# Estimates from a network trained on simulations for materials that may not exist (not calculations)

La3CuAsSe7 (P63), Cu migration by the interstitial mechanism, charge: 1, path: the easiest
functional: ML-r2SCAN+rVV10 on a learned potential's paths
migration barrier: 0.27 eV